Calculated results with some random noise added

approximate HSE06 predicts that silicon in place of one arsenic atom next to a Te_As substitution in ZB GaAs has a pair binding energy for a Fermi level at the valence band's top of 0.69 eV.

approximate HSE06 predicts that the Al_Zr-La_Zr pair in monoclinic ZrO2 (remark: the host may rearrange around Al_Zr–La_Zr(0); the host may rearrange around Al_Zr(+1); the host may rearrange around La_Zr(+2)) has a pair binding energy for a Fermi level at the host's own trapped hole's level of 1.45 eV.

approximate HSE06 gives Ga on Hf's site next to Y on Zr's site in HfZrO4 in Pc (an ordered alloy) (remark: Ga_Hf–Y_Zr(-4) can rearrange into a lower defect; some electrons of Ga_Hf–Y_Zr(-4) may be the host's own; the host may rearrange around Ga_Hf–Y_Zr(-4); some electrons of Ga_Hf(-3) may be the host's own; the host may rearrange around Ga_Hf(-3)) a binding energy evaluated at the conduction band's bottom of -0.35 eV.

approximate HSE06 gives the 1NN complex of C substituting for O with the C_O substitutional defect in polar orthorhombic HfO2 (remark: a level of C_O–C_O may be missing) a -1/-2 charge-state transition energy above the VBM of 4.02 eV.